ML-r²SCAN gives La2AlPd2 in C2/m a width of the hyperbolic region of 0.000 eV.

ML-r²SCAN gives TiZnAu6 in P4/mmm a width of the hyperbolic region of 0.000 eV.

ML-r²SCAN gives hexagonal Y3Cu6Pd6Au in P-6m2, #187 a width of the hyperbolic region of 0.000 eV.

ML-r²SCAN predicts that Ca3Pd in Pnma has a width of the hyperbolic region of 0.000 eV.

ML-r²SCAN predicts that tetragonal MgZn2Ga in P4/mmm, #123 has a width of the hyperbolic region of 0.000 eV.

ML-r²SCAN predicts that rhombohedral Sc4Ni2ZrMg in R-3m, #166 has a width of the hyperbolic region of 0.000 eV.

ML-r²SCAN gives orthorhombic Na3LiZr2Cd2Ge8 in Immm, #71 a width of the hyperbolic region of 0.001 eV.

ML-r²SCAN gives trigonal ScInFe4Ni6 in P3m1, #156 a width of the hyperbolic region of 0.000 eV.

ML-r²SCAN predicts that trigonal Hf2Rh3In in P-3m1, #164 has a width of the hyperbolic region of 0.000 eV.

ML-r²SCAN predicts that tetragonal Sr2HfMn3Fe3C6 in I-4m2, #119 has a width of the hyperbolic region of 0.000 eV.

ML-r²SCAN predicts that tetragonal BaMn2SnGe in P4/nmm, #129 has a width of the hyperbolic region of 0.000 eV.

ML-r²SCAN gives triclinic Ti2NbZn2 in P-1, #2 a width of the hyperbolic region of 0.000 eV.

ML-r²SCAN predicts that monoclinic Ca8AuGa2 in C2/m, #12 has a width of the hyperbolic region of 0.000 eV.

ML-r²SCAN predicts that Sr18In3Sn3Mo2Rh6 in P-4 has a width of the hyperbolic region of 0.000 eV.

ML-r²SCAN predicts that hexagonal Y3Zn4GaRh16 in P63/mcm, #193 has a width of the hyperbolic region of 0.000 eV.

ML-r2SCAN+rVV10 gives orthorhombic MgSn12Bi13Pd2 in Imm2, #44 a width of the hyperbolic region of 0.000 eV.